- LaSc$_{2}$Si$_{4}$Ni$_{13}$Ge$_{2}$ in Cm, monoclinic: ML-r²SCAN Debye temperature (Θ$_{D}$) 444 K